Surrogate-model predictions

Q: What does ML-estimated r²SCAN+rVV10 give for KHgF3(100) (Pm-3m) with a ZnF2(110) (P4_2/mnm) overlayer?
A: The work of separation is 1.1 J/m².

Q: What does ML-estimated r²SCAN+rVV10 give for BaTe(100) (Fm-3m) with a BaTiF6(01-12) (R-3m) overlayer?
A: The work of separation is 0.4 J/m².

Task: estimate the ML-estimated r²SCAN+rVV10 result for Pb(111)/RuO2(100) (remark: this method has passed no lab check, and failed one on pairs that react).
Answer: work of separation 1.1 J/m²

Task: estimate the ML-estimated r²SCAN+rVV10 result for MgAg(111) (Pm-3m) with an Ag(110) (Fm-3m) overlayer.
Answer: work of separation 2.3 J/m²

Q: What does ML-estimated r²SCAN+rVV10 give for NaHF2(11-20) (R-3m) with an YbPd(110) (Pm-3m) overlayer (remark: this method failed a lab check: work of separation)?
A: The work of separation is 0.8 J/m².

Q: What does ML-estimated r²SCAN+rVV10 give for NaI(100) (Fm-3m) with a RhSi(110) (P2_13) overlayer (remark: this method failed a lab check: work of separation)?
A: The work of separation is 0.3 J/m².

Q: What does ML-estimated r²SCAN+rVV10 give for RbLaSe2(0001) (R-3m) with an AlSb(111)B (F-43m) overlayer?
A: The work of separation is 0.4 J/m².

Task: estimate the ML-estimated r²SCAN+rVV10 result for OsP2(001) (Pnnm) with a 4H SiC(0001)B overlayer.
Answer: work of separation 4.1 J/m²

Q: What does ML-estimated r²SCAN+rVV10 give for Bi2OS2(001) (P4/nmm) with a ScF3(110) (Pm-3m) overlayer?
A: The work of separation is 0.3 J/m².

Task: estimate the ML-estimated r²SCAN+rVV10 result for CdCl2(0001) (R-3m) with a NiGe(101) (Pnma) overlayer (remark: this method failed a lab check: work of separation).
Answer: work of separation 0.2 J/m²

Task: estimate the ML-estimated r²SCAN+rVV10 result for TiSi2(111) (Fddd) with a Zr3Al3C5(0001) (P6_3/mmc) overlayer.
Answer: work of separation 2.1 J/m²

Task: estimate the ML-estimated r²SCAN+rVV10 result for Bi2TeO6(010) (Cmce) with an YbIn(110) (Pm-3m) overlayer (remark: this method failed a lab check: work of separation).
Answer: work of separation 3.2 J/m²

Q: What does ML-estimated r²SCAN+rVV10 give for AgLaOS(001) (P4/nmm) with a MgGeAs2(100) (I-42d) overlayer?
A: The work of separation is 1.5 J/m².

Task: estimate the ML-estimated r²SCAN+rVV10 result for RbCl(110) (Fm-3m) with a FePt(101) (P4/mmm) overlayer (remark: this method failed a lab check: work of separation).
Answer: work of separation 0.5 J/m²

Task: estimate the ML-estimated r²SCAN+rVV10 result for BaSnO3(100) (Pm-3m) with a ZrIr3(110) (Pm-3m) overlayer (remark: this method failed a lab check: work of separation).
Answer: work of separation 2.6 J/m²

Q: What does ML-estimated r²SCAN+rVV10 give for P42/mnm MgF2(101) on R-3m CsICl2(01-12)?
A: The work of separation is 0.3 J/m².

Q: What does ML-estimated r²SCAN+rVV10 give for Pnma NaMgF3(010) on F-43m AlP(100)?
A: The work of separation is 1.3 J/m².

Q: What does ML-estimated r²SCAN+rVV10 give for Ta5Si3(110) (I4/mcm) with a TiRe(110) (Pm-3m) overlayer?
A: The work of separation is 5.3 J/m².

Q: What does ML-estimated r²SCAN+rVV10 give for NbGe2(10-11) (P6_222) with a MoO2(100) (P4_2/mnm) overlayer?
A: The work of separation is 1.6 J/m².

Q: What does ML-estimated r²SCAN+rVV10 give for InBi(102) (P4/nmm) with a Ta2C(0001) (P-3m1) overlayer?
A: The work of separation is 2.4 J/m².

Q: What does ML-estimated r²SCAN+rVV10 give for Ta(100) (Im-3m) with a MnPd(110) (P4/mmm) overlayer?
A: The work of separation is 3.8 J/m².

Q: What does ML-estimated r²SCAN+rVV10 give for P63/mmc Mg(0001) on I41md NbAs(101)?
A: The work of separation is 1.8 J/m².

Q: What does ML-estimated r²SCAN+rVV10 give for P-3m1 TiTe2(0001) on P4/mmm FePt(001)?
A: The work of separation is 1.5 J/m².

Q: What does ML-estimated r²SCAN+rVV10 give for YZn(100) (Pm-3m) with an YB4(001) (P4/mbm) overlayer?
A: The work of separation is 5.7 J/m².

Q: What does ML-estimated r²SCAN+rVV10 give for Fm-3m Au(110) on P63/mcm Zr5Si3(10-10)?
A: The work of separation is 3.9 J/m².

Q: What does ML-estimated r²SCAN+rVV10 give for Pt3Ge(112) (I4/mcm) with an YB2(11-20) (P6/mmm) overlayer?
A: The work of separation is 4.6 J/m².

Q: What does ML-estimated r²SCAN+rVV10 give for Pm-3m TmTl(111) on P63/mcm Ta5N6(0001)?
A: The work of separation is 3.2 J/m².

Q: What does ML-estimated r²SCAN+rVV10 give for P-3c1 Mg4Nb2O9(0001) on Pnma SrCaSi(100)?
A: The work of separation is 1.7 J/m².

Q: What does ML-estimated r²SCAN+rVV10 give for AgI(110) (F-43m) with a NbTe4(100) (P4/mcc) overlayer (remark: this method failed a lab check: work of separation)?
A: The work of separation is 0.4 J/m².

Q: What does ML-estimated r²SCAN+rVV10 give for Pm-3m ZrRh3(100) on I4/mmm MoSi2(110)?
A: The work of separation is 4.9 J/m².

Task: estimate the ML-estimated r²SCAN+rVV10 result for Na3AgO2(110) (Ibam) with a Na(110) (Im-3m) overlayer (remark: this method failed a lab check: work of separation).
Answer: work of separation 0.8 J/m²

Q: What does ML-estimated r²SCAN+rVV10 give for Cu(111)/CoSi(001) (remark: this method has passed no lab check, and failed one on pairs that react)?
A: The work of separation is 3.3 J/m².